In Lu$_{0.96}$Eu$_{0.04}$PO$_{4}$, ML-estimated thermal conductivity λ is 9 W/(m K). In SrSe$_{3}$, ML-estimated thermal conductivity λ is 1.5 W/(m K). In Ge3RuP4, ML-estimated thermal conductivity λ is 14 W/(m K). In CeCo4P12, ML-estimated thermal conductivity λ is 43 W/(m K). In DyMnBi, ML-estimated thermal conductivity λ is 2.8 W/(m K). In RbGd$_{2}$Ag$_{3}$O$_{5}$, ML-estimated thermal conductivity λ is 2.7 W/(m K). In Y$_{6}$NiTe$_{2}$, ML-estimated thermal conductivity λ is 3.6 W/(m K). In Ba$_{7}$Fe$_{2}$Se$_{6}$F$_{8}$, ML-estimated thermal conductivity λ is 2.6 W/(m K). In Si$_{3}$As$_{4}$ [P31c], ML-estimated thermal conductivity λ is 12 W/(m K). In LaMn$_{4}$As$_{12}$, ML-estimated thermal conductivity λ is 1.6 W/(m K).